Q: What does ML-HSE give for C₂₁H₁₂ClN₃O [#2]?
A: The estimated band gap is 2.63 eV.

Task: estimate the ML-r²SCAN result for Li2Lu(CO3)(PO4) [P21/m].
Answer: hole mass 11.5 m_e

Task: estimate the ML-r²SCAN result for AgFeTi₂Zr₃Mg₂ [#71].
Answer: bulk modulus 87 GPa

Task: estimate the ML-r²SCAN result for Ga₆Mg₂Ge (112) [#71].
Answer: surface energy 0.59 J/m²

Q: What does ML-r²SCAN give for Al₃Zn₄Ba₂Ge [#115]?
A: The bulk modulus is 52 GPa.

Task: estimate the ML-r²SCAN result for a TiIr/GaAs(110) stack.
Answer: interface energy 0.74 J/m²

Task: estimate the ML-r²SCAN+rVV10 result for bilayer MgB₂Te₄ (remark: this method failed a lab check).
Answer: work of separation 0.283 J/m²

Q: What does ML-HSE06 with spin–orbit coupling give for the In₀.₀₆₂₅Al₀.₃₁₂₅Ga₀.₆₂₅As/CdS heterojunction, pseudomorphic on InP(001) (remark: this method failed a lab check)?
A: The electron barrier from the first layer into the second is -0.46 eV.

Q: What does ML-r²SCAN give for In₃₂O₄₇S [#5]?
A: The bulk modulus is 162 GPa.

Q: What does ML-r²SCAN give for an IrSi/GaN(10-10) stack?
A: The interface energy is 1.55 J/m².

Q: What does ML-r²SCAN give for M′-samarium tantalate?
A: The static dielectric constant is 15.5.

Q: What does ML-r²SCAN+rVV10 give for ordered Al₀.₅Ga₀.₅As₀.₅P₀.₅ (102) [#24]?
A: The ionization energy is 5.60 eV.